A fitted model's guesses (not simulated directly).

[ML-DFT (r2SCAN)] film of Ru3Mg on a-Al2O3 (remark: a learned potential made the glass; this method failed a lab check): effective work function (EWF) = 3.60 eV